* CuC₆O₂N₆Na₈ in No. 62: ML-hybrid DFT (HSE06) clamped-ion polarisability 23.1 Å³ per formula unit
* CuGaMoO₅ in No. 7: ML-hybrid DFT (HSE06) clamped-ion polarisability 14.1 Å³ per formula unit
* Sb₂SiS₅ in No. 9: ML-DFT (r2SCAN) clamped-ion polarisability 33.3 Å³ per formula unit
* Ba₃Mg₂Hg₃S₈ in No. 121: ML-r2SCAN and r2SCAN+rVV10 clamped-ion polarisability 58.9 Å³ per formula unit
* NaPtRhO₄ in No. 74: ML-hybrid DFT (HSE06) clamped-ion polarisability 11.4 Å³ per formula unit
* RbReO₃Se in No. 14: ML-hybrid DFT (HSE06) clamped-ion polarisability 13.2 Å³ per formula unit
* C₄H₇MgO₅ in No. 63: ML-hybrid DFT (HSE06) clamped-ion polarisability 12.3 Å³ per formula unit
* Y2Mg2CuAuO6 in C222: ML-hybrid DFT (HSE06) clamped-ion polarisability 20.6 Å³ per formula unit
* La₃Co₅NbO₁₄ in No. 5: ML-r2SCAN and HSE06 clamped-ion polarisability 40.6 Å³ per formula unit
* BiB2S4(SH) in P31: ML-hybrid DFT (HSE06) clamped-ion polarisability 24.2 Å³ per formula unit
* K3MnF7 in P4/mbm: ML-r2SCAN+U and HSE06 clamped-ion polarisability 11.0 Å³ per formula unit
* SrCaMnTiO6 in C2/c: ML-hybrid DFT (HSE06) clamped-ion polarisability 16.7 Å³ per formula unit
* Sr₇Hf(BO₃)₆ in No. 148: ML-DFT (r2SCAN) clamped-ion polarisability 40.1 Å³ per formula unit
* olivine Mn₂GeS₄: ML-r2SCAN and HSE06 clamped-ion polarisability 21.2 Å³ per formula unit
* CoHfO₃ in No. 61: ML-hybrid DFT (HSE06) clamped-ion polarisability 7.0 Å³ per formula unit
* LiLaO₂ in No. 14: ML-hybrid DFT (HSE06) clamped-ion polarisability 6.14 Å³ per formula unit
* Lu8Hf3Se18 in C2: ML-DFT (r2SCAN) clamped-ion polarisability 85 Å³ per formula unit
* actinium oxybromide (AcOBr) in No. 129: ML-hybrid DFT (HSE06) clamped-ion polarisability 8.4 Å³ per formula unit
* BiKS₃ in No. 162: ML-hybrid DFT (HSE06) clamped-ion polarisability 20.6 Å³ per formula unit
* RbLaSeS in R3m: ML-r2SCAN and r2SCAN+rVV10 clamped-ion polarisability 16.7 Å³ per formula unit
* CeCuMoW2O10 in C2/m: ML-r2SCAN+U and HSE06 clamped-ion polarisability 27.8 Å³ per formula unit
* AgTeWO₇ in No. 43: ML-r2SCAN and HSE06 clamped-ion polarisability 17.8 Å³ per formula unit
* Ca₂OBr₂ in No. 14: ML-hybrid DFT (HSE06) clamped-ion polarisability 11.9 Å³ per formula unit
* RbEuAsO₃ in No. 14: ML-hybrid DFT (HSE06) clamped-ion polarisability 11.3 Å³ per formula unit
* AgAu₂O₄ in No. 88: ML-hybrid DFT (HSE06) clamped-ion polarisability 15.7 Å³ per formula unit
* Mn₅MoO₈ in No. 12: ML-r2SCAN+U and HSE06 clamped-ion polarisability 21.8 Å³ per formula unit
* N₂TeBa₂ in No. 12: ML-r2SCAN and r2SCAN+rVV10 clamped-ion polarisability 24.0 Å³ per formula unit
* BaReO₃ in No. 127: ML-hybrid DFT (HSE06) clamped-ion polarisability 10.0 Å³ per formula unit
* Mg3Mn9ZnS3O22 in P21/m: ML-hybrid DFT (HSE06) clamped-ion polarisability 40.0 Å³ per formula unit
* HfZr₂SnGe₄O₁₆ in No. 119: ML-hybrid DFT (HSE06) clamped-ion polarisability 32.5 Å³ per formula unit
* FeAu₂GeSe₃Te in No. 32: ML-r2SCAN and r2SCAN+rVV10 clamped-ion polarisability 36.6 Å³ per formula unit
* EuScO₃ in No. 15: ML-hybrid DFT (HSE06) clamped-ion polarisability 7.9 Å³ per formula unit